Rough figures, taken from calculations and perturbed at random.

The value we adopt for the approximate DFT-r2SCAN E_bind (> 0 is attractive) for C_O²⁻ + Ti_Zr⁰ -> (C_O–Ti_Zr)²⁻ of a defect pair of C replacing O and Ti replacing Zr in monoclinic zirconium dioxide (P2₁/c, #14) is about 0.44 eV.
Density functional theory with approximate DFT-HSE06 puts the E_bind (> 0 is attractive) for n-type limit, EF = Ec for a defect pair of P replacing Te and a Te monovacancy in cadmium telluride (remark: the host may rearrange around P_Te–v_Te(-1)) at 0.32 eV.
We consider an oxygen–zirconium divacancy in ordered Hf₀.₅Zr₀.₅O₂ (Pc, #7, alloy with ordered site occupancy) (remark: v_Zr can rearrange into a lower defect), for which the approximate DFT-HSE06 E_bind (> 0 is attractive) for EF = Ev + Eg/2 is 2.90 eV.
The E_bind (> 0 is attractive) for S_N⁺ + Zr_Al⁻ -> (S_N–Zr_Al)⁰ obtained with approximate PBE0 for S on N's site next to Zr on Al's site in wurtzite AlN (P63mc) is 1.49 eV.
Note that the approximate DFT-r2SCAN E_bind (> 0 is attractive) for C_Si²⁻ + Fᵢ⁻ -> (C_Si–Fᵢ)³⁻ for a defect pair of C replacing Si and interstitial F in α-quartz silicon dioxide (remark: some electrons of C_Si–F_i(-3) may be the host's own; C_Si–F_i(-3) may not be converged; C_Si–F_i can rearrange into a lower defect; some electrons of C_Si(-2) may be the host's own; the host may rearrange around C_Si(-2); F_i can rearrange into a lower defect) is about -0.84 eV.
Note on a defect pair of C replacing N and Ti replacing Si in beta-silicon nitride (P6₃/m, #176): E_bind (> 0 is attractive) for p-type limit, EF = Ev with approximate DFT-HSE06 is about -0.14 eV.
The approximate PBE0 number for the E_bind (> 0 is attractive) for La_Hf⁻ + W_Hf⁻ -> (La_Hf–W_Hf)²⁻ of a defect pair of La replacing Hf and W replacing Hf in monoclinic hafnia (P2₁/c, #14) is 0.00 eV.
As for a defect pair of F replacing O and Li replacing Zn in IGZO (P2/m, #10, alloy with ordered site occupancy), the E_bind (> 0 is attractive) for n-type limit, EF = Ec with approximate DFT-HSE06 comes out at 0.4 eV.
The approximate PBE0 data give the E_bind (> 0 is attractive) for Al_Ge⁰ + Ga_Ge⁰ -> (Al_Ge–Ga_Ge)⁰ for a defect pair of Al replacing Ge and Ga replacing Ge in rutile germania (P4₂/mnm, #136) as 0.31 eV.
What does approximate PBE0 give for the E_bind (> 0 is attractive) for Zr_Y⁻ + Hᵢ⁻ -> (Zr_Y–Hᵢ)²⁻ of a defect pair of Zr replacing Y and interstitial H in cubic yttria (Ia3̄, #206)? about -0.22 eV.
In the approximate PBE0 description of a defect pair of Si replacing Ga and an In monovacancy in IGZO (P2/m, #10, alloy with ordered site occupancy) (remark: Si_Ga–v_In(+1) can rearrange into a lower defect; the host may rearrange around Si_Ga–v_In(+1); Si_Ga–v_In can rearrange into a lower defect; the host may rearrange around v_In(0)), the E_bind (> 0 is attractive) for Si_Ga⁺ + V_In⁰ -> (Si_Ga–V_In)⁺ is about 0.63 eV.
For reference, the approximate DFT-HSE06 E_bind (> 0 is attractive) for Cl_O⁺ + Si_Zr⁰ -> (Cl_O–Si_Zr)⁺ for Cl on O's site next to Si on Zr's site in monoclinic ZrO2 (P21/c) is about 1.8 eV.
